{"formula": "HfCu2Ni7P4Pd2", "sg": "R3m", "xc": "ML-DFT-r2SCAN", "C11 [GPa]": 285}
{"formula": "BaSr3Ca9", "sg": "Cc", "xc": "ML-DFT-r2SCAN", "C11 [GPa]": 27}
{"formula": "ZrHfTa2Ge2", "sg": "P4mm", "xc": "ML-DFT-r2SCAN", "C11 [GPa]": 201}
{"formula": "Ni3Ir", "sg": "Imm2", "xc": "ML-DFT-r2SCAN", "C11 [GPa]": 420}
{"formula": "Eu2Au", "sg": "Pnma", "xc": "ML-DFT-r2SCAN", "C11 [GPa]": 46}
{"formula": "TiZn12In3", "sg": "P63/mmc", "xc": "ML-DFT-r2SCAN", "C11 [GPa]": 116}
{"formula": "Be10AlCl3F20", "sg": "C2", "xc": "ML-DFT-r2SCAN", "C11 [GPa]": 57}
{"formula": "Ca2Sc5O9", "sg": "C2/m", "xc": "ML-DFT-r2SCAN", "C11 [GPa]": 289}
{"formula": "GaAlW2O8", "sg": "P-1", "xc": "ML-r²SCAN+U", "C11 [GPa]": 326}
{"formula": "CsRbPdTeO5", "sg": "Pmmn", "xc": "ML-DFT-r2SCAN", "C11 [GPa]": 74}
{"formula": "Ca3Zn2Ga8Ag4", "sg": "P4/mmm", "xc": "ML-DFT-r2SCAN", "C11 [GPa]": 92}
{"formula": "KCrW2O8", "sg": "P2/c", "xc": "ML-r²SCAN+U", "C11 [GPa]": 116}